# Neural-network predictions

HfZrCu₂ in P4/mmm
functional: ML-r²SCAN
bulk modulus B: 130 GPa

In3S4 in I4/mmm
functional: ML-r²SCAN
bulk modulus B: 64 GPa

CoCuGe₂Te₂O₁₀ in C2/c
functional: ML-r2SCAN+U
bulk modulus B: 54 GPa

Ca₇Ge₃ in P6₃mc
functional: ML-r²SCAN
bulk modulus B: 32 GPa

MnV₂Ru₃ in P4/mmm
functional: ML-r²SCAN
bulk modulus B: 235 GPa

Ba₂Pd₃IrGa₄ in P4̄m2
functional: ML-r²SCAN
bulk modulus B: 75 GPa

ZnZrAg in Cmcm
functional: ML-r²SCAN
bulk modulus B: 108 GPa

GdNi₃C in Pm3̄m
functional: ML-r²SCAN
bulk modulus B: 171 GPa

Nb₅AlFe₂Mo₂Cl₂ in P3m1
functional: ML-r²SCAN
bulk modulus B: 89 GPa

Mg₅Ti₃Si₂As₄P₃ in Cc
functional: ML-r²SCAN
bulk modulus B: 83 GPa

Ge₂H₅KN₃O₄AsS in P1̄
functional: ML-r2SCAN+rVV10
bulk modulus B: 22 GPa

Ca₂LaRh₂ in Immm
functional: ML-r²SCAN
bulk modulus B: 53 GPa

BeFeTeWO₈ in Cmmm
functional: ML-r2SCAN+U
bulk modulus B: 193 GPa

CaSO₃ in P2₁/m
functional: ML-r²SCAN
bulk modulus B: 68 GPa

CaMg₂AsN in P4/mmm
functional: ML-r²SCAN
bulk modulus B: 84 GPa

Na₂SrF₄ in P2₁/c
functional: ML-r²SCAN
bulk modulus B: 48 GPa

Sr₃Cu₂ in R3̄
functional: ML-r²SCAN
bulk modulus B: 22 GPa

PbScF₇ in P2₁
functional: ML-r2SCAN+U
bulk modulus B: 43 GPa

Y₂MgRuGe in P4/mmm
functional: ML-r²SCAN
bulk modulus B: 82 GPa

Fe₂SiSb in P2₁/m
functional: ML-r²SCAN
bulk modulus B: 95 GPa

Nb₃SbS₆ in P6₃22
functional: ML-r²SCAN
bulk modulus B: 67 GPa

Sr₅Y₄MgGaAu₄ in P4/mbm
functional: ML-r²SCAN
bulk modulus B: 40 GPa

MgNi₉Sn₂ in P4/mmm
functional: ML-r²SCAN
bulk modulus B: 174 GPa

Sr2RhSi in R3m
functional: ML-r2SCAN+rVV10
bulk modulus B: 28 GPa